Approximate values: calculated results with some random noise added.

Property: binding energy (positive if they attract) (between neutral defects); system: the Mg-B pair (Mg_Si–B_Si) in beta-trisilicon tetranitride (#176); approximate hybrid DFT (HSE06) value: about 1.09 eV.
As for the Zn-P pair (Zn_In–P_In) in InP (indium monophosphide), the binding energy (positive if they attract) (between neutral defects) with approximate hybrid DFT (HSE06) comes out at about 1.6 eV.
The binding energy (positive if they attract) (between neutral defects) for the Sn-B pair (Sn_Ge–B_Si) in zinc-blende Si0.5Ge0.5 (compositionally ordered alloy) (remark: B_Si–Sn_Ge(-1) can rearrange into a lower defect; B_Si(-1) can rearrange into a lower defect; Sn_Ge(0) can rearrange into a lower defect), according to approximate hybrid DFT (HSE06), is -0.2 eV.
Within the approximate hybrid DFT (HSE06) approximation, the binding energy (positive if they attract) (between neutral defects) for the P-Ga pair (P_Si–Ga_Si) in 4H-carborundum takes the value about 3.21 eV.
As for the Cr-B pair (Cr_i–B_Si) in Si (elemental silicon), the binding energy (positive if they attract) (between neutral defects) with approximate hybrid DFT (HSE06) comes out at 1.91 eV.
The predicted binding energy (positive if they attract) (between neutral defects) for the H-N pair (H_i–N_O) in tetragonal rutile tin(IV) oxide, using approximate hybrid DFT (HSE06), is about 2.28 eV.
Approximate hybrid DFT (HSE06) puts the binding energy (positive if they attract) (between neutral defects) for the Ga-C pair (Ga_Si–C_Si) in alpha-quartz silicon(IV) oxide (#154) at 1.49 eV.
The binding energy (positive if they attract) (between neutral defects) that approximate hybrid DFT (HSE06) assigns to the Be-As pair (Be_Ga–As_N) in GaN (gallium mononitride) (remark: As_N–Be_Ga can rearrange into a lower defect) is about 1.30 eV.
For a system consisting of the Ga-Ga pair (Ga_Si–Ga_Si) in alpha-quartz silicon(IV) oxide, the approximate hybrid DFT (HSE06) binding energy (positive if they attract) (between neutral defects) is about 0.91 eV.
Approximate hybrid DFT (HSE06) predicts the binding energy (positive if they attract) (between neutral defects) for the F-Al pair (F_O–Al_Si) in zircon (ZrSiO4) to be 6.25 eV.
Approximate hybrid DFT (HSE06) | the S-P pair (S_O–P_Si) in quartz (silicon(IV) oxide) (#154) | binding energy (positive if they attract) (between neutral defects) | about 1.03 eV
Approximate hybrid DFT (HSE06) predicts the binding energy (positive if they attract) (between neutral defects) for F on O's site next to F on O's site in tetragonal SrTiO3 (I4/mcm) (remark: sensitive to the host's soft mode; the perfect host can distort, which the reference lacks) to be about 0.1 eV.
Method: approximate hybrid DFT (HSE06); property: binding energy (positive if they attract) (between neutral defects); structure: the O-Al pair (O_i–Al_Ga) in InGaZnO4 (indium gallium zinc oxide) (#10, compositionally ordered alloy); value: 0.6 eV.
What does approximate hybrid DFT (HSE06) give for the binding energy (positive if they attract) (between neutral defects) of Zr on Si's site next to a vacancy of O in α-quartz SiO2 (P3221)? -0.37 eV.
For S on O's site next to Sn on Zn's site in wurtzite ZnO (P63mc), the binding energy (positive if they attract) (between neutral defects) at the approximate hybrid DFT (HSE06) level of theory is about -0.60 eV.
